{"compound": "melt-quenched amorphous Ta₀.₇₁Zr₀.₁₅In₀.₁₄O₂.₂₈₅", "method": "ML-r²SCAN", "remark": "a learned potential made the glass", "low-frequency dielectric constant": 19}
{"compound": "amorphous Sb62Y24La14 oxide", "method": "ML-r²SCAN", "remark": "a learned potential made the glass", "low-frequency dielectric constant": 16}
{"compound": "melt-quenched amorphous Si₀.₅₄La₀.₃₈Ti₀.₀₈O₁.₈₁", "method": "ML-r²SCAN", "remark": "a learned potential made the glass", "low-frequency dielectric constant": 12}
{"compound": "melt-quenched amorphous Sn₀.₇₄Ge₀.₂₆O₂", "method": "ML-r²SCAN", "remark": "a learned potential made the glass", "low-frequency dielectric constant": 13}